# Learned estimates of DFT results for possibly hypothetical materials

With ML-HSE06, we obtain for K$_{3}$Y(BO$_{3}$)$_{2}$ (Pnnm) an electronic part of the relative permittivity (ε$_{el}$) of 2.58.